Calculated results with some random noise added

approximate HSE06 run on wurtzite GaN, Li on the Ga site next to an extra, interstitial Be atom (remark: Li_Ga–Be_i(0) can rearrange into a lower defect; Li_Ga–Be_i(0) is lower with its parts further apart; Li_Ga–Be_i can rearrange into a lower defect) finished: binding energy (positive if they attract) (Fermi level at mid-gap) = 3.84 eV
approximate HSE06 run on fluorite CaF2, single F vacancy immediately neighbouring one H atom in an interstitial position (remark: the atom fills the vacancy) finished: +2/0 thermodynamic level (from VBM) = 4.45 eV
approximate HSE06 run on 4H-SiC (P63mc), F_i interstitial beside Sc replacing a Si atom finished: equilibrium binding energy at the conduction band's bottom = -0.07 eV
approximate HSE06 run on α-quartz SiO2, Sn_Si substitutional defect and C substituting for O side by side (remark: C_O–Sn_Si(-2) has rearranged away from the named sites) finished: binding energy (Fermi level at the conduction band's bottom) = -0.76 eV
approximate HSE06 run on wurtzite AlN, B substituting for Al paired with Si at an Al site finished: binding energy in the neutral charge state = 0.42 eV
approximate HSE06 run on h-BN (P63/mmc), C on B's site next to O on N's site finished: ε(+2/+1) above the valence band maximum = 1.86 eV
approximate HSE06 run on bixbyite In2O3, Mo_In-H_i complex finished: +4/+3 level relative to the VBM = 1.06 eV
approximate HSE06 run on HfZrO4 (Pc), extra, interstitial O atom beside F in place of one O atom, an ordered alloy (remark: the host may rearrange around F_O–O_i(-3)) finished: energy gain upon F_O(-1) + O_i(-2) → F_O–O_i(-3) = 1.25 eV
approximate r2SCAN run on Sc2O3, Zn_i, q = 0, bixbyite finished: activation energy for migration (in all three dimensions) = 0.57 eV
approximate HSE06 run on monoclinic HfO2, Lu_Hf substitutional defect with Sn on the Hf sublattice as its nearest neighbour finished: charge-conserving binding energy for Lu_Hf(-1) + Sn_Hf(0) → Lu_Hf–Sn_Hf(-1) = 0.41 eV
approximate r2SCAN run on La2O3, interstitial Ta atoms [+2], hexagonal, unpaired electrons: 3 finished: hopping barrier for long-range diffusion (within the (0 0 1) plane) = 2.58 eV
approximate HSE06 run on α-Al2O3 (R-3c), lithium at an aluminum site (remark: the host may rearrange around Li_Al(+1)) finished: +1/0 ionization level above the VBM = 0.94 eV
approximate HSE06 run on β-Ga2O3, Be_Ga-In_Ga complex finished: 0/-1 charge-state transition energy above the VBM = 1.05 eV
approximate HSE06 run on monoclinic ZrO2, Sr_Zr-Sr_Zr pair finished: binding energy (positive if they attract) (Sr_Zr(-2) + Sr_Zr(-2) → Sr_Zr–Sr_Zr(-4)) = -0.89 eV
approximate r2SCAN run on ZnS (F-43m), interstitial Cl diffusion, zinc-blende, charge +1 finished: hopping barrier for long-range diffusion (in all three dimensions) = 0.9 eV
approximate HSE06 run on ZB GaAs, C on As's site next to S on As's site finished: binding energy (positive if they attract) (C_As(-1) + S_As(+1) → C_As–S_As(0)) = 0.35 eV
approximate HSE06 run on silicon, first-neighbour pair formed by a single Pt atom replacing Si and one Te atom in place of a host Si atom finished: neutral binding energy = 1.86 eV
approximate HSE06 run on C (Fd-3m), Al on C's site next to Al on C's site finished: pair binding energy (Al_C(-1) + Al_C(-1) → Al_C–Al_C(-2)) = -4.05 eV
approximate r2SCAN run on CoSi2 (Fm-3m), vacancy-mediated zirconium diffusion, fluorite-type, on Co's site, paired with a vacancy of Co finished: migration energy (in all three dimensions) = 2.75 eV
approximate HSE06 run on CuAu-I ordered InGaAs2 (P-4m2), silicon in place of one indium atom paired with a gallium vacancy, an ordered alloy (remark: Si_In–v_Ga can rearrange into a lower defect; v_Ga can rearrange into a lower defect) finished: binding energy (positive if they attract) (Si_In(+1) + v_Ga(-3) → Si_In–v_Ga(-2)) = 0.72 eV
approximate HSE06 run on rutile GeO2, one H atom in an interstitial position immediately neighbouring substitutional Ga on the Ge site finished: binding energy for Ga_Ge(-1) + H_i(+1) → Ga_Ge–H_i(0) = 0.81 eV
approximate HSE06 run on rock-salt MgO, Ga on Mg's site next to Sc on Mg's site finished: energy released by the reaction Ga_Mg(-1) + Sc_Mg(0) → Ga_Mg–Sc_Mg(-1) = 0.28 eV
approximate HSE06 run on WSe2 (P63/mmc), mobile interstitial He, q = 0, bulk 2H finished: kinetic barrier to long-range diffusion (within the (0 0 1) plane) = 0.75 eV
approximate HSE06 run on LiTaO3 (R3c), Ti atom at an interstitial site, q = +4, rhombohedral finished: migration barrier (in all three dimensions) = 3.21 eV